Neural-network predictions

* Ga3 Pt1 Zr2 (011) (Fmmm, orthorhombic): ML-r²SCAN r²SCAN ΔE_ads(F) -2.00 eV
* Mg9 Zn8 (Fmm2, orthorhombic): ML-r²SCAN shear modulus G 26.3 GPa
* Li2AgSb(110) deposited on Ba2CaWO6(112): ML-r²SCAN+rVV10 (remark: this method failed a lab check) work of separation 1.13 J m-2
* amorphous As38Hf34Te28: ML-r²SCAN+rVV10 (remark: a learned potential made the glass) Young's modulus (Y) 49.7 GPa